None of the values below was calculated or measured; each is a machine-learned estimate of what the named method would yield. Some random noise has been added.

If surrogate HSE06 is used for Ni on Mo's site next to interstitial Ta in 2H-MoS2 (P63/mmc), the resulting E_bind (energy released on pairing) for neutral pair from neutral constituents is about 4.9 eV.
According to surrogate r2SCAN, the relaxed separation work (lower of the values for leaving the impurity on the film or on the substrate) for the barium (110)/N-terminated antiperovskite-type Ti3AlN (001) junction incorporating 13.4 atoms/nm² of Mn (remark: not checked against measurements) equals 2.03 J/m².
Going by surrogate HSE06, the complex binding energy for neutral pair from neutral constituents (positive = bound) for Au on Ge's site next to B on Ge's site in diamond-cubic Ge (Fd-3m) should be about 0.36 eV.
Surrogate r2SCAN puts the interface segregation energy (referenced to the dopant inside the semiconductor, negative if the best interface site attracts it) for In on the Ge sublattice at the junction of silica and germanium (100) (remark: an idealized interface; a learned potential made the glass) at -0.8 eV.
